{"formula": "HfRhSn5", "sg": "P4/mmm", "xc": "ML-DFT (r2SCAN)", "spectral width of the indefinite-permittivity range [eV]": 0.000}
{"formula": "Hf3N6Nb2Sc", "sg": "R3m", "xc": "ML-DFT (r2SCAN)", "spectral width of the indefinite-permittivity range [eV]": 0.001}
{"formula": "Fe6ReTa2V2", "sg": "Cmmm", "xc": "ML-DFT (r2SCAN)", "spectral width of the indefinite-permittivity range [eV]": 0.000}
{"formula": "Ca2VZn4Ge2", "sg": "I4/mmm", "xc": "ML-DFT (r2SCAN)", "spectral width of the indefinite-permittivity range [eV]": 0.000}